Estimated by a model fitted to DFT

With estimated r2SCAN+rVV10, we obtain for In(101) on CuAl2-structured Ni₂B(101) (remark: this method has passed no lab check, and failed one on pairs that react) a reversible work per unit area to separate the interface into two free surfaces of 2.7 J m⁻².

With estimated r2SCAN+rVV10, we obtain for HgI₂(001) covered by ScAl₃(110) (remark: this method failed a lab check: work of separation) a work per unit area to separate the interface into two free surfaces of 1.4 J m⁻².

With estimated r2SCAN+rVV10, we obtain for P63/mmc GaSe(0001) on Fm-3m BaS(100) a work per unit area to separate the interface into two free surfaces of 0.3 J m⁻².

Calculations on hexagonal La(0001) covered by YbIn(111) with estimated r2SCAN+rVV10 yield a work per unit area to separate the interface into two free surfaces of 2.1 J m⁻².

Calculations on Sb₂Te(0001) covered by CoSi₂(111) with estimated r2SCAN+rVV10 yield a work per unit area to separate the interface into two free surfaces of 0.8 J m⁻².

Calculations on Na₂O(111) covered by Ni₂Si(100) with estimated r2SCAN+rVV10 (remark: this method failed a lab check: work of separation) yield a work per unit area to separate the interface into two free surfaces of 1.7 J m⁻².

With estimated r2SCAN+rVV10, we obtain for SrO(100) covered by Ta₂C(01-11) (remark: this method failed a lab check: work of separation) a work per unit area to separate the interface into two free surfaces of 1 J m⁻².

With estimated r2SCAN+rVV10, we obtain for LaInO₃(001) covered by ErSb(100) (remark: this method failed a lab check: work of separation) a work per unit area to separate the interface into two free surfaces of 1.3 J m⁻².